Neural-network predictions for possibly hypothetical materials.

[ML-r2SCAN with HSE06 band edges] ZnGeO3 (space group R-3), Al incorporated on the Ge sublattice (AlGe), in the growth that favours it most (remark: further charges may be stable): ΔHf (EF = E_VBM + Eg/2) = 0.9 eV
[ML-r2SCAN+rVV10] ZrSeF2 (space group P4/nmm): predicted energy band gap = 1.4 eV